## Li2Be3InAg3Cl12 (P-1, #2)
ML-r2SCAN+rVV10 results
distance to the next conduction band: 0.38 eV

## Sn4SCl6 (P-1, #2)
ML-r2SCAN+rVV10 results
distance to the next conduction band: 0.16 eV

## FeTi2TaO8 (C2/m, #12)
ML-r²SCAN results
distance to the next conduction band: 0.15 eV

## Sm2Mg3Co2Bi3O20 (P1, #1)
ML-r²SCAN results
distance to the next conduction band: 0.38 eV

## Fr2B12I12 (P2_1/c, #14)
ML-r2SCAN+rVV10 results
distance to the next conduction band: 0.16 eV

## Mg3CdO4 (Cmmm, #65)
ML-r²SCAN results
distance to the next conduction band: 3.78 eV

## NaLiPuS3 (P2_1/m, #11)
ML-r2SCAN+rVV10 results
distance to the next conduction band: 0.02 eV

## Hg5Ga6O14 (Cmc2_1, #36)
ML-r²SCAN results
distance to the next conduction band: 1.56 eV

## Rb2KP (P63/mmc)
ML-r²SCAN results
distance to the next conduction band: 2.04 eV

## Zn2AlPN4 (Pc, #7)
ML-r2SCAN+rVV10 results
distance to the next conduction band: 1.42 eV

## BiO2 (P21/c)
ML-r²SCAN results
distance to the next conduction band: 0.06 eV

## Cs18Li6Te3Br31Cl6 (I4/mmm)
ML-r2SCAN+rVV10 results
distance to the next conduction band: 1.18 eV

## Cs4Na2MgMn4Cl16 (P2/c, #13)
ML-r2SCAN+rVV10 results
distance to the next conduction band: 0.05 eV

## KTlCu2Br4 (I222)
ML-r2SCAN+rVV10 results
distance to the next conduction band: 0.50 eV

## ZnY2F8 (C2/m, #12)
ML-r²SCAN results
distance to the next conduction band: 1.64 eV

## Sr2LuBiO6 (P-1, #2)
ML-r²SCAN results
distance to the next conduction band: 1.94 eV